a-Hf–Si–O–N (27.7 at.% Hf, 7.4 at.% Si, 54.5 at.% O and 10.4 at.% N) was studied in ML-r2SCAN+rVV10 (remark: a learned potential made the glass), where its energy of formation from the elements equals -3.22 eV/atom.
PdAsS (Pca2_1) was studied in ML-r2SCAN (remark: without LO-TO splitting), where its highest phonon wavenumber at q = 0 (without LO–TO splitting) equals 344 1/cm.
Within ML-r2SCAN, BaCa2Bi3Cl2O8 (P-1) (T = 300 K) is found to have an isotopically pure lattice thermal conductivity of 1.24 W m-1 K-1.
Ga2O (P6_3/mmc) was studied in ML-r2SCAN+rVV10, where its formation enthalpy equals -0.92 eV/atom.